BaSrTe₂ in P4/mmm by ML-r²SCAN+rVV10 => energy of formation -2.05 eV/atom
amorphous Al81As14Ti5 oxide by an ML model of a learned potential => density 3.17 g/cm³
Ni2TiSi in Fm-3m, (111) surface by ML-r2SCAN meta-GGA => work function 4.86 eV
cryolite-type Na₃ScF₆ by ML-r2SCAN meta-GGA => shear modulus 25.1 GPa
Au (100)/SmSI (0001) stack by ML-r²SCAN+rVV10 (remark: this method failed a lab check) => work of separation 0.38 J/m²
Sr₂Au₄Sb₉ in P3̄m1 by ML-r2SCAN meta-GGA => energy of formation -0.34 eV/atom
Ga₀.₃₁₂₅Al₀.₆₈₇₅Sb/In₀.₆₈₇₅Ga₀.₃₁₂₅As₀.₆₂₅Sb₀.₃₇₅ interface (substrate: GaAs(001)) by ML-HSE06 + spin-orbit coupling (remark: this method failed a lab check) => electron barrier from the first layer into the second -0.33 eV
BaZnGe3O8 in R-3m, (0001) surface by ML-r2SCAN meta-GGA => ionization energy 4.01 eV
CuZn(HSO₄)(SO₄)·2H₂O in P1 by ML-r2SCAN meta-GGA => hole mass 15.5 m_e
crystalline Ta3TiN4 on amorphous HfO2 with 2 O/nm² between them by ML-r2SCAN meta-GGA (remark: a learned potential made the glass; this method failed a lab check) => effective work function 4.18 eV
W in Pm3̄n, isolated Sn solute atom by ML-r2SCAN meta-GGA => heat of solution from its element 1.64 eV
MnFe₄In₅O₁₅ in Cmcm by ML-r²SCAN+U => energy of formation -1.82 eV/atom
Hf2RhPt in Pmc21, neutral Pt vacancy, Pt-rich by ML-r2SCAN meta-GGA => defect formation energy 3.43 eV
TaP2H8C7O2 in P21 by ML-r²SCAN+rVV10 => mean electron mass 6.4 m_e
CaCd₂P₂ in P3̄m1, at 300 kelvin by ML-r2SCAN meta-GGA => isotopically pure lattice thermal conductivity 3.4 W/(m K)
LiHgFeF6 in F-43m by ML-r²SCAN+U => shear modulus 22.1 GPa
Zn₂Ga₃Al₂ in Immm by ML-r²SCAN, quasi-harmonic to first order => mean linear thermal expansion at 300 K by r2SCAN 22.5 10⁻⁶/K
glassy Bi₆Ga₁Te₉₃ by ML-r²SCAN+rVV10 (remark: a learned potential made the glass) => density 5.84 g/cm³
Sr3Ca3O8 in Pbam, at 300 K by ML-r2SCAN meta-GGA => isotopically pure lattice thermal conductivity 3.6 W/(m K)
glassy 92.5TiO₂–7.5Bi₂O₃ (mol%) by ML-r2SCAN meta-GGA (remark: a learned potential made the glass) => static dielectric constant 33.2
VS₃ in P2₁/m, F at the S position, growth conditions giving the lowest defect formation energy by ML-r²SCAN+rVV10 with HSE06 band edges (remark: further charges may be stable) => formation energy with Fermi level in mid gap 1.06 eV
In₂TeSe in Imm2, In_Te + Te_In antisite pair, charge: 0 by ML-r2SCAN meta-GGA => energy to exchange two nearby atoms 1.98 eV
R32 Ni3S2(10-11) on I4/mmm Na2HgO2(001) by ML-r²SCAN+rVV10 (remark: this method failed a lab check) => work of separation 0.57 J/m²
CuZn on AlP(001) by ML-r2SCAN meta-GGA => interface energy 1.07 J/m²
Sc in P6₃/mmc, isolated Ag solute atom by ML-r2SCAN meta-GGA => heat of solution from its element -0.12 eV
Cd4SbP3 in Pc by ML-r2SCAN meta-GGA (remark: without LO-TO splitting) => top optical phonon 337 cm-1
non-crystalline W₄₅B₂₃Cr₃₂ by ML-r2SCAN meta-GGA (remark: a learned potential made the glass) => density 13.63 g/cm³
YRh₂/AlGaSb₂ (110) by ML-r²SCAN with HSE06 band edges (remark: this method failed a lab check) => electron barrier 0.37 eV
GdZrO₄ in P1 by ML-r2SCAN meta-GGA => energy of formation -3.43 eV/atom
amorphous Sb52Al38Y10 oxide by ML-r2SCAN meta-GGA (remark: a learned potential made the glass) => formation energy -2.43 eV/atom
Cs₇LiPb₈ in C2/c by ML-r²SCAN+rVV10 => estimated band gap 0.78 eV
Ag3AuSe2 in Pbam by ML-r2SCAN meta-GGA => static permittivity 19.3